Surrogate-model predictions for materials that may not exist (not simulated directly):

ML-r2SCAN run on crystalline AlCr electrode on a-ZrO2 (remark: a learned potential made the glass) finished: rigid work of separation = 2.66 J m-2
ML-r2SCAN run on amorphous SiO2/HfO2 with an oxide layer of 50% Li and 50% Tm (remark: a learned potential made the glass; this method failed a lab check; the HfO2 is largely crystalline) finished: V_th shift = -0.640 V